Estimates for ideal, clean interfaces

Crystal & Functional & W$_{sep}$ [J/m2] \\
\hline
Ca$_{3}$Ti$_{2}$O$_{7}$(100) [Cmc2$_{1}$]/InGaP$_{2}$(001) [P-4m2] [zincblende (100)] interface & ML-estimated r2SCAN+rVV10 & 1.23 \\
MgCu$_{2}$(100) [Fd-3m]/NbRh$_{3}$(100) [Pm-3m] interface & ML-estimated r2SCAN+rVV10 & 3.67 \\